Learned estimates of DFT results

an ML model of the study of adsorption in HSE06 (starting from r2SCAN's structures) gives a (001) slab of Y5Te2S5 (C2/m) an adsorption energy of O by HSE06 of -1.29 eV.
ML-HSE06 with spin–orbit coupling predicts that GaN/InxAl1−xN (x = 0.0625), (0001) orientation, at the in-plane lattice constant of InN (remark: this method failed a lab check) has a hole barrier from the first layer into the second of 0.46 eV.